# Output of a DFT surrogate (not calculations)

Within ML-r2SCAN0, tetragonal barium orthostannate (Ba2SnO4) (I4/mmm) is found to have an ε_s of 16. a-Mg0.6Be0.4O on 1L MoS2 was studied in ML-r2SCAN with hybrid band edges (remark: a learned potential made the glass; this method failed a lab check), where its conduction band offset ΔE_c (positive if lower in MoS2) equals 3.5 eV. Within ML-DFT (r2SCAN), SrLa2Ru (R3m) is found to have a ħω_p of 2.0 eV. the CoGa3–diamond (001) interface was studied in ML-r2SCAN with HSE06 band edges (remark: this method failed a lab check), where its electron Schottky barrier equals 4.6 eV. Within ML-DFT (r2SCAN), the (112) surface of TbVO4 (I41/a) (from the bulk band edges) (remark: 4f levels left out) is found to have a valence band maximum below the vacuum level of 7.6 eV. Within ML-DFT (r2SCAN), rhodium containing dissolved selenium at 600 kelvin is found to have a grain-boundary segregation free energy ΔG_seg of -1.1 eV. Within ML-r2SCAN+U, rhombohedral CaNi(CO3)2 (R-3) (remark: without LO-TO splitting) is found to have a highest Γ-point phonon frequency of 1419 cm⁻¹. Within ML-r2SCAN+rVV10, orthorhombic CsSnP2 (P2_12_12_1) is found to have a B_0 of 22 GPa.